These calculated values have been blurred a little, so none is exact.

Applied to Ca_i migration in red copper oxide (Pn-3m, no. 224, cuprite, charge state +2), approximate r²SCAN gives the migration barrier (in all three dimensions) as 0.03 eV.
In the approximate HSE description of Cr_i migration in beryllium monoxide (P63mc, no. 186, wurtzite, charge state 0, unpaired electrons: 4), the migration barrier (in all three dimensions) is 2.16 eV.
Approximate r²SCAN puts the migration barrier (in all three dimensions) for O-vacancy-assisted migration of O-site F in germanium(IV) oxide (P3121, no. 152, α-quartz, charge state +1) at about 3.5 eV.
For reference, the approximate r²SCAN migration barrier (in all three dimensions) for C migration by the interstitial mechanism in ZnTe (F-43m, zinc-blende, charge 0) is 0.7 eV.
The approximate r²SCAN prediction for the migration barrier (along [0 0 1]) of In migration by the interstitial mechanism in GeO2 (P3121, α-quartz, charge +3) is 0.52 eV.
Within approximate HSE, the migration barrier (along [0 0 1]) for Na_i migration in titanium(IV) oxide (P42/mnm, no. 136, rutile, charge state +1) comes to 0.01 eV.
The entry for Ga_i migration in carborundum (P63mc, no. 186, 4H, charge state +1) records the approximate r²SCAN migration barrier (within the (0 0 1) plane) as about 1.95 eV.
[approximate r²SCAN] The migration barrier (in all three dimensions) for F migration by the vacancy mechanism in MgO (Fm-3m, rock-salt, on O's site, paired with a vacancy of O, charge +3) (remark: The guest and the vacancy have formal charges of one sign, so they may repel, and be kept together only by the definition) is about 1.53 eV.
In this work, the migration barrier (in all three dimensions) for Au_i migration in yttrium sesquioxide (Ia-3, no. 206, bixbyite, charge state -1) at the approximate HSE level is 1.3 eV.
With approximate HSE, the migration barrier (in all three dimensions) for Sn migration by the vacancy mechanism in C (Fd-3m, diamond-cubic, on C's site, paired with a vacancy of C, charge -2) (remark: r2SCAN's barrier changed by -0.90 eV from the smaller supercell to the larger, so it may not be converged in the cell's size) is 9.84 eV.
Based on approximate r²SCAN, the migration barrier (along [1 0 0]) for N_i migration in hafnium zirconate (Pc, no. 7, ordered ferroelectric, charge state -3) is estimated at 0.9 eV.
According to approximate HSE, the migration barrier (in all three dimensions) for Ti_i migration in zinc monoselenide (F-43m, no. 216, zinc-blende, charge state +1, unpaired electrons: 3) (remark: The search reached its limit of time before it had tried every likely hop, so a lower path is likelier than usual; If the spin changes on the way, to 1 unpaired electrons, the barrier in r2SCAN could be as low as 1.28 eV) equals 1.0 eV.
Property: migration barrier (in all three dimensions); system: O_i migration in platinum (Fm-3m, no. 225, fcc); approximate r²SCAN value: 1.4 eV.
Going by approximate r²SCAN, the migration barrier (along [1 0 0]) for Li_i migration in hafnium zirconate (Pc, no. 7, ordered ferroelectric, charge state +1) should be about 1.7 eV.
